To the reader: each result here is what a machine-learned model estimates the named functional would give, not a calculation or measurement. Some random noise has been added.

The short answer is that the estimated r2SCAN interfacial dopant segregation energy for substitutional C on the Si site at the plane of contact between Zr2Si and SiGe(110) (remark: an idealized interface) is -2.00 eV.
The interface segregation energy obtained with estimated r2SCAN for an interface between PtGa2 and Ge(111) containing a single H interstitial (remark: an idealized interface) is about -1.4 eV.
For an extra H atom between lattice sites at the junction of ZrOs and Si(001) (remark: an idealized interface), estimated r2SCAN gives the segregation energy per atom (most stable interface position minus a position inside the semiconductor) as about -0.8 eV.
Our estimated r2SCAN estimate of the bulk-to-interface transfer energy (dopant energy at the best interface site minus that in the semiconductor) for an interface between amorphous SiO2 and SiGe3(001) containing a single As atom replacing Si (remark: an idealized interface; a learned potential made the glass) is -0.57 eV.
Estimated r2SCAN segregation energy (final minus initial energy as the dopant leaves the semiconductor interior for the best interface site) for the Na_i defect at the interface that Si(001) forms with amorphous Ga0.9Al0.1O1.5 (remark: an idealized interface; a learned potential made the glass): about -3.4 eV.
Applied to one B atom in place of a host Si atom sitting between the PdGe (MnP type) film and the Si(111) surface (remark: an idealized interface), estimated r2SCAN gives the interfacial dopant segregation energy as -0.9 eV.
Property: interfacial segregation energy (energy at the preferred interface site, taking the semiconductor interior as zero); system: Fe at an interstitial site at the buried interface of Sb (arsenic type)-covered Si(111) (remark: an idealized interface); estimated r2SCAN value: -1.00 eV.
What does estimated r2SCAN give for the segregation energy per atom (most stable interface position minus a position inside the semiconductor) of a substitutional Sb atom in the interfacial region of WNi4/Si(111) (remark: an idealized interface)? about -1.07 eV.
The value we adopt for the estimated r2SCAN segregation energy of interstitial Pt at the LaSe (relaxed from COD 1539378)/Si(111) interface (remark: an idealized interface) is about -2.0 eV.
Estimated r2SCAN predicts the best-site segregation energy (interface minus semiconductor interior) for an interstitial Hf atom where ScPt meets SiGe(001) (remark: an idealized interface) to be about -1.5 eV.
